Machine-learning estimates, not calculations

Cu2O (Pn-3m), Cl on O's site next to Y on Cu's site
functional: ML-predicted DFT-HSE06
binding energy Eb (positive means attraction) for (Cl(O)-Y(Cu))[+1] formed from Cl(O)[-1] + Y(Cu)[+2]: 1.28 eV

molybdenite (molybdenum disulfide) (P6_3/mmc), Mo–In defect pair (Mo(S)–In(Mo))
functional: ML-estimated DFT-HSE06
binding energy Eb (positive means attraction) for (In(Mo)-Mo(S))[+1] formed from In(Mo)[-1] + Mo(S)[+1] + h⁺: 1.15 eV

InGaZnO4 (P2/m), Y on In's site next to interstitial O, an ordered alloy
functional: estimated DFT-HSE06
remark: shallow levels aren't counted
(0/-2) level relative to the valence band maximum: 2.68 eV

α-quartz germanium dioxide (P3_121), W–Cl defect pair (W(Ge)–Cl(O))
functional: surrogate DFT-HSE06
binding energy Eb (positive means attraction) for neutral defects: 0.65 eV

cubic Y2O3 (Ia-3), Li on Y's site next to Zr on Y's site
functional: ML-DFT-HSE06
binding energy Eb (positive means attraction) for (Li(Y)-Zr(Y))[+1] formed from Li(Y)[0] + Zr(Y)[+1]: 0.35 eV

4H-silicon carbide (P6_3mc), O–Ag defect pair (O(i)–Ag(Si))
functional: estimated DFT-HSE06
binding energy Eb (positive means attraction) for (Ag(Si)-O(i))[+1] formed from Ag(Si)[0] + O(i)[+1]: 1.19 eV

zinc-blende boron nitride (F-43m), V(N)-mediated Cl(N) diffusion, charge state +3
functional: ML-predicted DFT-r2SCAN
migration barrier: 6.89 eV

beta-gallium oxide, Te–Ta defect pair (Te(O)–Ta(Ga))
functional: ML-estimated DFT-HSE06
binding energy Eb (positive means attraction) for (Ta(Ga)-Te(O))[+1] formed from Ta(Ga)[+1] + Te(O)[0]: 0.05 eV

wurtzite aluminum nitride (P6_3mc), Ge–As defect pair (Ge(Al)–As(N))
functional: ML-DFT-HSE06
binding energy Eb (positive means attraction) for (As(N)-Ge(Al))[-1] formed from As(N)[0] + Ge(Al)[-1]: 0.9 eV

fluorite-type calcium fluoride (Fm-3m), interstitial Sn diffusion, charge state 0
functional: ML-estimated DFT-r2SCAN
migration barrier: 0.88 eV

diamond-cubic germanium, Co–Sn defect pair (Co(i)–Sn(Ge))
functional: ML-predicted DFT-HSE06
binding energy Eb (positive means attraction) for EF = Ev + Eg/2: -0.02 eV

silicon-I, Li–Cl defect pair (Li(i)–Cl(i))
functional: ML-estimated DFT-HSE06
remark: shallow levels aren't counted
(+1/0) level relative to the valence band maximum: 0.82 eV

CdTe (F-43m), Br migration by the interstitial mechanism, zinc-blende, charge -1
functional: ML-predicted DFT-HSE06
migration barrier: 0.83 eV

monoclinic HfO2 (P21/c), interstitial Cr next to interstitial Mn
functional: estimated DFT-HSE06
remark: shallow levels aren't counted
(+1/0) level relative to the valence band maximum: 3.79 eV

wurtzite gallium nitride, Re–In defect pair (Re(Ga)–In(Ga))
functional: ML-estimated DFT-HSE06
binding energy Eb (positive means attraction) for (In(Ga)-Re(Ga))[+2] formed from In(Ga)[0] + Re(Ga)[+2]: 0.07 eV

ZB indium phosphide, O–As defect pair (O(P)–As(In))
functional: ML-predicted DFT-HSE06
binding energy Eb (positive means attraction) for (As(In)-O(P))[+1] formed from As(In)[0] + O(P)[+1]: 1.23 eV

α-quartz SiO2 (P3221), Fe on Si's site next to Zr on Si's site
functional: ML-estimated DFT-HSE06
remark: shallow levels aren't counted
(0/-1) level relative to the valence band maximum: 2.53 eV

rutile tin dioxide, vacancy–Be defect pair (V(O)–Be(Sn))
functional: ML-DFT-HSE06
binding energy Eb (positive means attraction) for (Be(Sn)-V(O))[+2] formed from Be(Sn)[0] + V(O)[+2]: 1.59 eV

β-silicon nitride, Si–Fe defect pair (Si(N)–Fe(Si))
functional: estimated DFT-HSE06
binding energy Eb (positive means attraction) for (Fe(Si)-Si(N))[-1] formed from Fe(Si)[-1] + Si(N)[0]: 2.61 eV

θ-alumina, K–C defect pair (K(Al)–C(Al))
functional: ML-DFT-HSE06
remark: shallow levels aren't counted
(0/-1) level's depth below the conduction band minimum: 4.88 eV

zircon (ZrSiO4), Na–Be defect pair (Na(Zr)–Be(Zr))
functional: ML-predicted DFT-HSE06
binding energy Eb (positive means attraction) for (Be(Zr)-Na(Zr))[-1] formed from Be(Zr)[0] + Na(Zr)[-1]: 1.53 eV

monoclinic zirconia, In–Ge defect pair (In(Zr)–Ge(Zr))
functional: surrogate DFT-HSE06
binding energy Eb (positive means attraction) for (Ge(Zr)-In(Zr))[+2] formed from Ge(Zr)[+1] + In(Zr)[+1]: 0.27 eV

zinc-blende gallium arsenide (F-43m), W–Te defect pair (W(Ga)–Te(As))
functional: ML-DFT-HSE06
remark: shallow levels aren't counted
(+2/+1) level relative to the valence band maximum: 0.63 eV

rhombohedral lanthanum aluminate, Sr–Sc defect pair (Sr(La)–Sc(Al))
functional: surrogate DFT-HSE06
remark: shallow levels aren't counted
(+1/-1) level relative to the valence band maximum: 0.32 eV

rutile titanium dioxide (P4_2/mnm), interstitial As diffusion, charge state +3
functional: surrogate DFT-r2SCAN
migration barrier: 1.16 eV

HfZrO4 (HZO) (Pc), Ta–Sr defect pair (Ta(Zr)–Sr(Hf)), atomically ordered alloy
functional: ML-DFT-HSE06
remark: shallow levels aren't counted
(-1/-2) level relative to the valence band maximum: 5.02 eV

bixbyite indium oxide (Ia-3), interstitial Nb diffusion, charge state +2
functional: estimated DFT-HSE06
migration barrier: 1.71 eV

hexagonal lanthanum oxide (P-3m1), interstitial Zr diffusion, charge state +2
functional: ML-predicted DFT-r2SCAN
migration barrier: 1.68 eV

zinc-blende gallium phosphide (F-43m), V(P)-mediated F(P) diffusion, charge state -1
functional: ML-DFT-r2SCAN
migration barrier: 2.67 eV

c-boron arsenide, B–Ga defect pair (B(i)–Ga(B))
functional: surrogate DFT-HSE06
remark: shallow levels aren't counted
(+1/0) level relative to the valence band maximum: 1.11 eV

zinc-blende SiGe, Cr–P defect pair (Cr(i)–P(Si)), atomically ordered alloy
functional: ML-DFT-HSE06
remark: shallow levels aren't counted
(+2/+1) level relative to the valence band maximum: 0.36 eV

wurtzite beryllium oxide (P6_3mc), V(Be)-mediated Na(Be) diffusion, charge state -3
functional: surrogate DFT-r2SCAN
migration barrier: 2.21 eV